Approximate values from a learned model for known or invented materials (not calculations).

| Crystal | Theory | Remark | Unrelaxed work of separation [J/m²] |
|---|---|---|---|
| interface between HfV and amorphous SiO2 | ML-DFT-r2SCAN | a learned potential made the glass | 3.03 |